Rough figures, taken from calculations and perturbed at random

Within approximate HSE06, the C_Si-N_i complex in 4H-SiC (remark: the host may rearrange around C_Si–N_i(+3); C_Si–N_i(+2) can rearrange into a lower defect; the host may rearrange around C_Si–N_i(+2); C_Si–N_i can rearrange into a lower defect) is found to have a +3/+2 ionization level above the VBM of 0.34 eV. Within approximate HSE06, a vacancy of Hf next to interstitial H in monoclinic HfO2 (P21/c) (remark: the host may rearrange around v_Hf–H_i(0)) is found to have a ε(0/-1) referenced to the valence band edge of 1.93 eV. Within approximate HSE06, the nearest-neighbour pair of a single H interstitial and a vacant O site in α-Al2O3 is found to have a ε(-1/-3) above the valence band maximum of 7.86 eV. Si on the Hf sublattice adjacent to Al substituting for Zr in Hf0.5Zr0.5O2 in hafnia's polar orthorhombic form, with Hf and Zr in alternate (001) planes was studied in approximate HSE06 (remark: some electrons of Al_Zr–Si_Hf(-2) may be the host's own), where its transition level above valence band (-1/-2) equals 5.2 eV.